Estimated by a model fitted to DFT

Crystal & Theory & Remark & Ideal work of separation [J m-2] \\
\hline
I4/mmm TiGa3(101) on Pnma CuSbS2(001) & ML-estimated r²SCAN+rVV10 & this method failed a lab check: work of separation & 1.44 \\
P6/mmm La10Si8O3(10-10) on P42/mnm SnO2(101) & ML-estimated r²SCAN+rVV10 & this method failed a lab check: work of separation & 2.88 \\
Fm-3m K2Se(111) on Cmce KO(111) & ML-estimated r²SCAN+rVV10 & - & 0.39 \\
LaNi₂(111)/ZrW₂(111) stack & ML-estimated r²SCAN+rVV10 & - & 4.23 \\
TaIrTe₄(001)/CoPt(100) stack & ML-estimated r²SCAN+rVV10 & - & 1.63 \\
Hf₃Ge(100)/ErMg(100) stack & ML-estimated r²SCAN+rVV10 & - & 2.91 \\
Im-3m V(100) on Fm-3m RbF(100) & ML-estimated r²SCAN+rVV10 & this method failed a lab check: work of separation & 0.5 \\
Mo₃Si(111)/RbTmO₂(0001) stack & ML-estimated r²SCAN+rVV10 & this method failed a lab check: work of separation & 0.5 \\